Estimates, from a fitted model

# ML-estimated band gap [electron volts]; ML-estimated thermal conductivity [W/(m K)]
K2CdBi(SeH)Se3 is 1.68 0.50
Ir6Ga0.25In31.75S21 is 1.48 1.6
K2SrTa2S7 is 1.68 0.9
InSnS3 is 1.44 1.1
Bi4(SiTe4)3 is 0.23 0.75
Li3CuO is 2.42 42
CuPCrSe3 is 0.90 1.5
Na0.95Li0.05BiSe2 is 0.60 0.65
orthorhombic ZnLi2SiS4 (Pmn21, orthorhombic) is 4.00 3.6
NaCuSn2F7 is 2.93 1.0
In0.6Ga0.4P is 1.84 14
ZnGa4CuO8 is 2.93 5.5
trigonal Eu0.77Ba0.23Cd2As2 (P-3m1, trigonal) is 0.77 1.9
CdSr2(PO4)2 is 5.09 1.6
Zn0.99Ba0.01VS (Pbca) is 1.00 3.6
PrAgS2 is 2.07 1.0